Surrogate-model predictions

formula & symmetry & case & theory & remark & result \\
\hline
LaAlO3 & - & +1 state of N atom at an interstitial site, rhombohedral & ML-r2SCAN & - & activation energy for migration 1.66 eV \\
B1 magnesia & - & pair made of interstitial vanadium and interstitial H & ML-estimated DFT-HSE06 & shallow levels aren't counted & transition level above valence band (+4/+3) 1.93 eV \\
wurtzite GaN & - & first-neighbour pair formed by interstitial Cr and Sn substituting for Ga & ML-estimated HSE06 & shallow levels aren't counted & ε(+2/+1) − E_V 2.13 eV \\
β-Ga2O3 & - & 1NN complex of Ta at a site normally held by Ga with the Be-on-Ga substitution & ML-HSE06 & - & reaction energy gain for Be_Ga(-1) + Ta_Ga(+2) → Be_Ga–Ta_Ga(+1) 1.08 eV \\
HfO2 & Pca21 & Te on the O sublattice paired with the Sc-on-Hf substitution at nearest-neighbour distance & ML-predicted HSE06 & - & binding energy (attraction positive) for Sc_Hf(-1) + Te_O(-2) → Sc_Hf–Te_O(-3) 0.21 eV \\
rutile SnO2 & - & Be-on-Sn substitution and Zn at a site normally held by Sn on neighbouring sites & ML-predicted HSE06 & - & charge-conserving binding energy for Be_Sn(0) + Zn_Sn(-1) → Be_Sn–Zn_Sn(-1) 1.41 eV \\
zircon, ZrSiO4 & - & complex of a Mg atom occupying a Si site and an extra, interstitial K atom & ML-estimated HSE06 & shallow levels aren't counted & location of ε(+1/-1) above the valence band edge 1.27 eV \\
h-BN & P63/mmc & C at a N site paired with a Ta_B substitution & estimated HSE06 & - & binding energy, neutral complex from neutral partners 2.75 eV \\
m-ZrO2 & - & C on O's site next to Te on O's site & surrogate HSE06 & shallow levels aren't counted & location of ε(+2/0) above the valence band edge 2.85 eV \\
α-Al2O3 & R-3c & single Cu interstitial immediately neighbouring As at a site normally held by Al & ML-estimated HSE06 & - & complex binding energy, As_Al(-2) + Cu_i(0) → As_Al–Cu_i(-2) 2.27 eV \\
wurtzite AlN & - & Fe in place of one Al atom paired with Ge at an Al site & ML-predicted HSE06 & shallow levels aren't counted & ε(+1/0) − E_V 2.77 eV \\
diamond (C) & - & single H interstitial adjacent to Au substituting for C & estimated HSE06 & - & binding energy for Au_C(-1) + H_i(0) → Au_C–H_i(-1) 2.89 eV \\
bixbyite In2O3 & - & lanthanum in place of one indium atom beside beryllium substituting for indium & estimated HSE06 & shallow levels aren't counted & transition level above valence band (+1/0) 1.04 eV \\
4H-SiC & - & nearest-neighbor pair of Au at a Si site and As on the C site & ML-estimated HSE06 & - & energy lowering upon pairing, As_C(+1) + Au_Si(-2) → As_C–Au_Si(-1) 1.66 eV \\
anatase TiO2 & - & complex of substitutional S on the O sublattice and an Y_Ti substitution & ML-predicted HSE06 & - & energy lowering upon pairing, S_O(+6) + Y_Ti(-1) → S_O–Y_Ti(+5) 0.65 eV \\
wurtzite BeO & - & F_O-P_Be complex & ML-predicted HSE06 & shallow levels aren't counted & +4/+2 level relative to the VBM 2.19 eV \\
quartz-type GeO2 & - & Co_i(0) & ML-estimated r2SCAN & - & long-range migration barrier 0.48 eV \\
alpha-quartz SiO2 & P3221 & interstitial O in the first coordination shell of the Li interstitial & ML-estimated HSE06 & shallow levels aren't counted & charge transition level (+1/0) below the conduction band minimum 5.08 eV \\
bulk 2H-WSe2 & - & nearest-neighbour configuration of the H interstitial and one Ca atom in place of a host W atom & estimated HSE06 & shallow levels aren't counted & CBM-referenced depth of ε(+1/0) 1.4 eV \\
SiGe, ordered as zinc blende (the real alloy is random) & - & Bi substituting for Ge directly beside As at a site normally held by Si & ML-HSE06 & - & charge-conserving binding energy for As_Si(+1) + Bi_Ge(+1) + 2 e⁻ → As_Si–Bi_Ge(0) 0.37 eV \\
GaSb-I & - & nearest-neighbor pair of a cobalt interstitial and iodine in place of one antimony atom & surrogate HSE06 & - & fixed-charge binding energy (q = -1) 0.25 eV \\
orthorhombic Si2N2O & - & first-neighbour pair formed by As on the O sublattice and one O atom in place of a host N atom & estimated HSE06 & shallow levels aren't counted & 0/-2 level, VBM-referenced 5.11 eV \\
hexagonal La2O3 & - & Si at a site normally held by La and Mn at an interstitial site side by side & estimated HSE06 & shallow levels aren't counted & CBM-referenced depth of ε(+5/+4) 3.98 eV \\
litharge-type SnO & - & nearest-neighbour pair of one Zr atom in place of a host Sn atom and the S-on-O substitution & estimated HSE06 & - & binding energy when E_F lies at the valence band's top -0.04 eV \\
cubic Y2O3 & Ia-3 & N atom occupying an O site next to a K atom at an interstitial site & ML-predicted HSE06 & shallow levels aren't counted & +3/+1 level below the conduction band minimum 4.14 eV \\
ZB InP & - & Sc on In's site next to interstitial Co & surrogate HSE06 & - & complex binding energy for total charge +1 0.15 eV \\
c-Si & - & P substituting for Si and the Li_i defect on neighbouring sites & ML-predicted HSE06 & - & binding energy (positive if they attract) (P_Si(+1) + Li_i(+1) + 2 e⁻ → P_Si–Li_i(0)) -0.01 eV \\
β-Si3N4 & - & nearest-neighbor pair of an O atom at an interstitial site and Ag in place of one Si atom & ML-HSE06 & shallow levels aren't counted & -1/-2 charge-state transition energy above the VBM 2.28 eV \\
crystalline InGaZnO4, with Ga and Zn ordered in rows & - & F atom at an interstitial site beside a Hf atom occupying a Ga site & surrogate HSE06 & shallow levels aren't counted & +2/+1 ionization level above the VBM 0.07 eV \\